Surrogate-model predictions

Task: estimate the ML-predicted r2SCAN+rVV10 result for tetragonal Ta2Se(001) grown on cubic NaF(100) (remark: this method failed a lab check: work of separation).
Answer: work of separation 0.27 J/m²

Task: estimate the ML-predicted r2SCAN+rVV10 result for monoclinic Pt6Si5(001) grown on tetragonal TiAl3(101).
Answer: work of separation 3.83 J/m²

Q: What does ML-predicted r2SCAN+rVV10 give for cubic CoSi(100) grown on tetragonal HfH2(112)?
A: The work of separation is 2.77 J/m².

Q: What does ML-predicted r2SCAN+rVV10 give for rhombohedral RbLaSe2(10-14) grown on cubic BaF2(110)?
A: The work of separation is 0.65 J/m².